# Estimates from a network trained on simulations for known or invented materials

Ti₃SnO₇ [P1̄]
functional: ML-HSE06
estimated band gap: 2.32 eV

RhCu [P4/nmm]
functional: ML-HSE06
estimated band gap: 0.00 eV

Rb₃TlLa₂Se₆ [C2/m]
functional: ML-HSE06
estimated band gap: 1.44 eV

FeScTaO₅ [P2₁]
functional: ML-HSE06
estimated band gap: 3.11 eV

HgGd₂O₄ [Amm2]
functional: ML-HSE06
estimated band gap: 3.27 eV

AlAuF₂ [P4/mmm]
functional: ML-HSE06
estimated band gap: 0.00 eV

Ca₆PN₂Br₃ [C2/m]
functional: ML-DD-r²SCANH with spin-orbit coupling
estimated band gap: 3.54 eV

Ga₆Te₅Se [Cmc2₁]
functional: ML-HSE06
estimated band gap: 1.29 eV